- Cr4ZnMgO8 (F-43m, No. 216): ML-r2SCAN+U effective mass of holes 5.2 mₑ
- MnNb2Co2NiO9 (Cm): ML-r2SCAN+rVV10 effective mass of holes 11.4 mₑ
- Ca3Al2Ga4Bi6O21 (R32): ML-r2SCAN meta-GGA effective mass of holes 5.2 mₑ
- InZnCdOF5 (Pc, No. 7): ML-r2SCAN+rVV10 effective mass of holes 4.9 mₑ